Machine-learning estimates, not calculations

At the surrogate HSE06 level, the 1NN complex of an interstitial Co atom with one Fe atom in place of a host Al atom in wurtzite AlN shows a binding energy of the +1 complex of 0.47 eV.
At the ML-HSE06 level, one Sb atom in place of a host Al atom and the Cl-on-O substitution on neighbouring sites in alpha-Al2O3 (R-3c) shows a binding energy of the complex formed via Cl_O(+1) + Sb_Al(+2) → Cl_O–Sb_Al(+3) of -0.72 eV.
According to ML-estimated HSE06, a vacancy of Ge next to interstitial vanadium (V, which isn't a vacancy) in diamond-cubic Ge (Fd-3m) has a binding energy (positive if they attract) (v_Ge(-3) + vanadium_i(+1) → v_Ge–vanadium_i(-2)) of 2.58 eV.
At the surrogate HSE06 level, K substituting for Zn with interstitial F as its nearest neighbour in InGaZnO4 (P2/m) (an ordered alloy) shows a binding energy (positive if they attract) (K_Zn(-1) + F_i(-1) → K_Zn–F_i(-2)) of 0.36 eV.
According to surrogate HSE06, a Li_i interstitial next to interstitial N in wurtzite GaN has a binding energy evaluated at the conduction band's bottom of 1.4 eV.
At the ML-estimated HSE06 level, a complex of a single Cr interstitial and substitutional C on the O site at nearest-neighbour separation in HfZrO4 (Pc) (an ordered alloy) shows a binding energy (positive if they attract) (C_O(+1) + Cr_i(+1) → C_O–Cr_i(+2)) of 1.77 eV.
According to ML-predicted HSE06, phosphorus substituting for sulfur beside gallium replacing a sulfur atom in bulk 2H-MoS2 has an energy released by the reaction Ga_S(0) + P_S(-1) → Ga_S–P_S(-1) of 0.37 eV.
At the surrogate HSE06 level, a nearest-neighbor pair of interstitial sodium and substitutional iron on the silicon sublattice in Si2N2O (Cmc21) shows a E_B (neutral) of 5.85 eV.
According to ML-estimated HSE06, a nearest-neighbor pair of Te on the O site and substitutional Sc on the Sn sublattice in litharge-type SnO has a binding energy (Fermi level at the valence band's top) of 0.42 eV.
At the ML-predicted HSE06 level, the N_F substitutional defect immediately neighbouring substitutional Nb on the Ca site in fluorite CaF2 shows a binding energy for all-neutral constituents of 6.42 eV.
According to ML-estimated HSE06, the Bi_Si-Hf_Ge pair in SiGe, ordered as zinc blende (the real alloy is random) has a binding energy (positive if they attract) (Bi_Si(+1) + Hf_Ge(0) → Bi_Si–Hf_Ge(+1)) of 0.3 eV.
At the estimated HSE06 level, a complex of aluminum substituting for indium and tellurium at an arsenic site in In0.5Ga0.5As, with In and Ga in alternate (001) planes (the real alloy is mostly random) shows a binding energy when E_F lies at the valence band's top of -0.04 eV.
At the ML-HSE06 level, a F atom at an interstitial site next to a K interstitial in α-quartz SiO2 (P3221) shows an energy gain upon F_i(-1) + K_i(+1) → F_i–K_i(0) of 1.52 eV.
According to ML-HSE06, S on the O site beside Nb in place of one Zr atom in monoclinic ZrO2 has a Fermi-level-dependent binding energy at the host's own trapped hole's level of -0.82 eV.
At the estimated HSE06 level, a chlorine atom occupying an oxygen site next to an oxygen vacancy in rutile TiO2 (P42/mnm) shows a charge-conserving binding energy for Cl_O(+1) + v_O(+2) → Cl_O–v_O(+3) of 0.26 eV.
According to ML-predicted HSE06, a nearest-neighbor pair of silicon in place of one carbon atom and palladium in place of one silicon atom in 4H-SiC has a defect-pair binding energy for Pd_Si(-1) + Si_C(0) → Pd_Si–Si_C(-1) of 0.77 eV.
At the ML-predicted HSE06 level, a complex of Ge substituting for Ga and Sc substituting for Ga in zinc-blende GaSb shows a pair binding energy for a Fermi level at the valence band's top of 0.02 eV.
According to ML-HSE06, a complex of a Cd_La substitution and a vacant O site in hexagonal La2O3 (P-3m1) has a binding energy associated with Cd_La(0) + v_O(+2) → Cd_La–v_O(+2) of 0.72 eV.
At the estimated HSE06 level, a complex of a sulfur atom occupying an oxygen site and a Ta_Ga substitution in β-Ga2O3 shows a fixed-charge binding energy (q = +6) of -2.12 eV.
According to estimated HSE06, one K atom in an interstitial position directly beside an extra Cu atom between lattice sites in zinc-blende GaP has a charge-neutral pair binding energy of 1.15 eV.
According to ML-predicted HSE06, a complex of a hafnium vacancy and a Cu_i interstitial in baddeleyite-type HfO2 has a complex binding energy, v_Hf(0) + Cu_i(+2) → v_Hf–Cu_i(+2) of 1.86 eV.
According to ML-estimated HSE06, a single P atom replacing Al immediately neighbouring Si substituting for Al in rhombohedral perovskite LaAlO3 has a charge-conserving binding energy for P_Al(-1) + Si_Al(+1) + e⁻ → P_Al–Si_Al(-1) of 0.25 eV.
According to estimated HSE06, a nearest-neighbor pair of a H interstitial and Ti replacing a Sn atom in rutile SnO2 (P42/mnm) has a binding energy (positive if they attract) (Fermi level at the conduction band's bottom) of 0.23 eV.
According to estimated HSE06, P on C's site next to interstitial Fe in diamond has a binding energy when E_F lies at the conduction band's bottom of 2.44 eV.